* ZnTiO3 (0001)/SrY2O4 (001) heterostructure: ML-r2SCAN+rVV10 with HSE06 band edges valence offset (film less substrate) -0.64 eV
* ordered Ba0.5Sr0.5Nb2O6 (P4/mmm, #123): ML-DFT-r2SCAN predicted band gap 1.90 eV
* (10-1) Fe2P2O7 surface (C2/m, #12), from the bulk band edges: ML-DFT-HSE06 ionization potential 6.27 eV
* NaSbO3/KTa0.5Sb0.5O3 heterojunction, pseudomorphic on BaTiO3(001): an ML model of a dielectric-dependent hybrid + SOC (remark: this method failed a lab check) electron barrier from the first layer into the second 2.22 eV
* FrAuI3 (I4/mmm): ML-G0W0 with spin-orbit coupling predicted band gap 0.97 eV
* Al2O3 (C2/m, #12), Mn_{Al} defect: ML-DD-RSH-CAM (remark: further charges may be stable) transition level above valence band (0/-1) 4.33 eV
* NaTiS4 (C2/c, #15): ML-DFT-r2SCAN electronic permittivity by r2SCAN 6.91
* K2AuAs (Cmcm, #63): ML-r2SCAN+rVV10 predicted band gap 1.19 eV
* TaTi2B6 (P6/mmm, #191): ML-DFT-PBEsol resistivity at 300 K 6.1 μΩ cm
* RbTa(PO4)2 (C2/m, #12): ML-r2SCAN and HSE06 static dielectric constant 8.9
* amorphous Ti0.8Y0.2O1.9 on 4H-SiC: ML-r2SCAN with hybrid band edges (remark: a learned potential made the glass; this method failed a lab check) electron barrier -0.41 eV
* CaHfV2O8 (I-4, #82): ML-DFT-r2SCAN (remark: without LO-TO splitting) highest zone-center phonon frequency 888 cm⁻¹
* (100) CuMn2Se4 surface (Fd-3m, #227): ML-RPBE adsorption energy of H by RPBE 0.07 eV
* hexagonal ZnS (10-10) [4H polytype]/cubic ZrO2 (111) heterostructure: ML-r2SCAN+rVV10 with HSE06 band edges valence offset (film less substrate) 1.76 eV
* Fe4Au2Pt (I4/mmm, #139): ML-DFT-r2SCAN predicted band gap 0.00 eV
* SrMg2P2O8 (C2/c, #15): ML-DFT-r2SCAN hole mass 11.0 m_e